Surrogate-model predictions

Task: estimate the surrogate r2SCAN+rVV10 result for TiS3 (001) with a Bi2Ru2O7 (100) overlayer (remark: this method failed a lab check: work of separation).
Answer: work of separation 0.64 J m-2

Q: What does surrogate r2SCAN+rVV10 give for F-43m CuI(110) on P42/mnm TiO2(110)?
A: The work of separation is 0.26 J m-2.

Q: What does surrogate r2SCAN+rVV10 give for Cd2GeAs4 (100) with an Y3TaO7 (110) overlayer?
A: The work of separation is 0.9 J m-2.

Task: estimate the surrogate r2SCAN+rVV10 result for CoPt (001) with a TiSi (001) overlayer.
Answer: work of separation 4.14 J m-2

Q: What does surrogate r2SCAN+rVV10 give for MgF2 (100) with a Nb5Te4 (110) overlayer (remark: this method failed a lab check: work of separation)?
A: The work of separation is 0.35 J m-2.

Task: estimate the surrogate r2SCAN+rVV10 result for K(110) on PdSi(111) (MnP structure) (remark: this method has passed no lab check, and failed one on pairs that react).
Answer: work of separation 1.26 J m-2

Q: What does surrogate r2SCAN+rVV10 give for P63/mmc Zr(10-11) on I-42d ZnSnSb2(110) (remark: this method failed a lab check: work of separation)?
A: The work of separation is 2.37 J m-2.

Q: What does surrogate r2SCAN+rVV10 give for I4/mcm Ta5Si3(110) on Pnma ZrPtGe(001)?
A: The work of separation is 4.42 J m-2.

Q: What does surrogate r2SCAN+rVV10 give for Bi2Te2Se (0001) with a TiC (100) overlayer (remark: this method failed a lab check: work of separation)?
A: The work of separation is 0.42 J m-2.

Q: What does surrogate r2SCAN+rVV10 give for HfTe3 (001) with a MoB2 (10-14) overlayer?
A: The work of separation is 1.29 J m-2.

Q: What does surrogate r2SCAN+rVV10 give for P4/mmm TiAl(110) on Pm-3m MgPd(100)?
A: The work of separation is 3.5 J m-2.

Task: estimate the surrogate r2SCAN+rVV10 result for Fm-3m TbAs(100) on Pnma NiSi(011).
Answer: work of separation 1.66 J m-2